Machine-learning estimates, not calculations

With estimated r2SCAN+rVV10, we obtain for hexagonal Co (0001)/SnNb<sub>2</sub>O<sub>6</sub> (001) (remark: this method failed a lab check: work of separation) a separation work of 1.54 J/m^2. Calculations on P6/mmm YSi2(10-10) on P4/mmm TiAl(101) with estimated r2SCAN+rVV10 yield a separation work of 2.6 J/m^2. With estimated r2SCAN+rVV10, we obtain for PbCl<sub>2</sub> (100)/SnO<sub>2</sub> (100) a separation work of 0.69 J/m^2. Calculations on FeB (001)/InTe (100) with estimated r2SCAN+rVV10 yield a separation work of 1.43 J/m^2.